Calculated results with some random noise added

Al2O3 (R-3c), Mo migration by the interstitial mechanism, corundum, charge +3, unpaired electrons: 3 | approximate r2SCAN (remark: 1 of the search's elastic bands or relaxations gave no result, which could hide a lower path) | long-range migration barrier (along [0 0 1]): 4.18 eV
C, Co atom at an interstitial site carrying total charge 0, diamond-cubic, unpaired electrons: 1 | approximate HSE06 | rate-limiting migration barrier (in all three dimensions): 0.1 eV
MgO (Fm-3m), Zn_int with charge +2, rock-salt | approximate r2SCAN | activation energy for migration (in all three dimensions): 0.44 eV
orthorhombic YF3, diffusing Ti interstitials with charge +2, unpaired electrons: 2 | approximate r2SCAN | hopping barrier for long-range diffusion (along [0 1 0]): 1.75 eV
BeO, Ag in interstitial configuration with charge +1, wurtzite | approximate r2SCAN (remark: In r2SCAN a form with the displaced host atom further from the guest, or the host further rearranged, lies up to 0.2 eV below the lowest compact form) | migration barrier (within the (0 0 1) plane): 0.82 eV
SnO2, +2 state of Co_i, rutile, unpaired electrons: 3 | approximate HSE06 | hopping barrier for long-range diffusion (along [0 0 1]): 0.11 eV
monoclinic ZrO2, interstitial Cl atoms [-1] | approximate HSE06 (remark: The r2SCAN search in 240 sites also met a path whose top is at only about 1.1 eV) | activation energy for migration (within the (1 0 0) plane): 2.3 eV
InP, N on the P site paired with a P vacancy carrying total charge -1, zinc-blende | approximate r2SCAN | kinetic barrier to long-range diffusion (in all three dimensions): 2.33 eV